Estimated by a model fitted to DFT

Task: estimate the ML-estimated r²SCAN+rVV10 result for the monoclinic tungsten trioxide-type WO3 (001)–Ag (111) interface (remark: this method failed a lab check: a work of adhesion's change between two substrates).
Answer: W_sep 0.66 J m-2

Q: What does ML-estimated r²SCAN+rVV10 give for a Cu (100)/Pb2ZrTiO6 (110) [perovskite (100)] junction (remark: this method failed a lab check: work of separation)?
A: The W_sep is 1.41 J m-2.

Q: What does ML-estimated r²SCAN+rVV10 give for the rock salt-type LiCl (001)–W (110) interface (remark: this method failed a lab check: a work of adhesion's change between two substrates)?
A: The W_sep is 0.36 J m-2.

Task: estimate the ML-estimated r²SCAN+rVV10 result for a BiOI (001)/trigonal La2O3 (0001) junction.
Answer: W_sep 0.27 J m-2